Q: What does ML-HSE06 give for AgHg$_2$TlS$_4$ [I$\bar{4}$2m]?
A: The ΔH$_f$ is -0.2 eV per atom.